Values estimated by a neural network (not first-principles results)

La2Pt4Ge3P in Pm, (010) surface by ML-r²SCAN -> vacuum work function 3.93 eV
amorphous Si$_{0.54}$Al$_{0.27}$Y$_{0.19}$O$_{1.201}$N$_{0.379}$ by ML-HSE (remark: a learned potential made the glass) -> estimated gap with tail states 4.63 eV
(100)-oriented CuNaAs$_2$Se$_4$ surface in Fmm2, no. 42 by ML-r²SCAN -> surface energy σ 0.20 J m-2
Y3Fe5O12 in Ia-3d, (100) surface by ML-r²SCAN -> surface energy σ 1.53 J m-2
Mo$_8$P$_5$/SiGe(001) interface by ML-r²SCAN -> interface energy E$_{int}$ 1.21 J m-2
scandium pyrogermanate (Sc$_2$Ge$_2$O$_7$) in Pnma, no. 62, neutral V$_{\mathrm{Sc}}$, Sc-rich limit by ML-r²SCAN -> E$_{form}$ 14.78 eV
KTaO$_3$/KNb$_{0.5}$Sb$_{0.5}$O$_3$ interface, (001) orientation, at the in-plane lattice constant of KTaO$_3$ by an ML model of a dielectric-dependent hybrid + SOC (remark: this method failed a lab check) -> VBO (KTaO$_3$ relative to KNb$_{0.5}$Sb$_{0.5}$O$_3$) 0.19 eV
TiNa$_2$P$_2$ in Ibam, no. 72 by ML-HSE06 with spin-orbit coupling -> estimated bandgap energy 1.03 eV
Al$_3$Ga$_2$Mg in C2/c, no. 15 by ML-r²SCAN -> estimated bandgap energy 0.00 eV
BeZnSi2P4 in I-4, interstitial H by an ML model of the study of a defect (r²SCAN, against HSE06's band edges) (remark: further charges may be stable) -> defect formation energy at mid-gap under the most favorable growth conditions 1.74 eV
YSrF$_5$ in C2/c, no. 15 by ML-r²SCAN -> effective mass (holes) 6.6 m0
Pd$_2$V$_4$Mg in I4/mmm, no. 139, vanadium vacancy diffusion, path: the easiest by ML-r²SCAN+rVV10 on a learned potential's paths -> E$_{mig}$ 0.75 eV
amorphous Sb9W9Se82 by ML-r²SCAN (remark: a learned potential made the glass) -> static relative permittivity ε$_r$ 11.9
SnAl$_2$ZnSb$_4$ in P-42m, no. 111 by ML-r²SCAN+rVV10 -> average LTC at room temperature excluding isotope scattering, from r2SCAN Boltzmann transport calculations 23.3 W/m-K
Ba8RhP3Br4 in R-3m by ML-r²SCAN+rVV10 -> estimated bandgap energy 1.65 eV
(110)-oriented SnWTa$_2$ surface in P4$_2$/n, no. 86 by ML-r²SCAN -> vacuum work function 4.33 eV